However they are worded, all statements below give machine-learned estimates of the named method's results, not calculations or measurements. Some random noise has been added.

The entry for K(110) on WSi2(001) (molybdenum disilicide structure) with an amount of O equivalent to 2.33 ML where the two meet (remark: not checked against measurements) records the ML-r2SCAN relaxed work of separation as 2.04 J/m2.
Entry for Os(0001) on Nb2O5(110) (B-type pentoxide structure) with N at a dose of 6.8e14 cm^-2 trapped beneath the film (remark: not checked against measurements): ML-r2SCAN relaxed interfacial work of separation = 0.5 J/m².
The value we adopt for the ML-HSE06 association energy (energy released on pairing, with all species neutral) of an extra vanadium atom between lattice sites directly beside the Y-on-Ge substitution in germanium is 1.82 eV.
With exchange and correlation described by ML-HSE06, the pair binding energy for interstitial Sc next to the Cl-on-O substitution in TiO2 (P42/mnm) (remark: all defects neutral) is about -0.4 eV.
ML-r2SCAN puts the work of separation (relaxed separated slabs minus the joined interface, per unit area, with the impurity on its preferred side) for Fe(110) in contact with baddeleyite-type ZrO2(001) across an interface containing 11.2 atoms of H per square nanometre (remark: not checked against measurements) at 0.4 J/m².
Our ML-r2SCAN+rVV10 estimate of the relaxed separation work (lower of the values for leaving the impurity on the film or on the substrate) for an overlayer of Ce(111) on PtCoO2(11-20) (delafossite structure) with B at a dose of 1.3e15 cm^-2 at the buried interface (remark: this method has passed no lab check, and failed one on pairs that react) is 3.8 J/m2.
Based on ML-r2SCAN, the dopant segregation energy (best interface site relative to the semiconductor interior, negative if the interface is preferred) for interstitial Pd in the interfacial region of WSi2/Ge(001) (remark: an idealized interface) is estimated at about -1.80 eV.
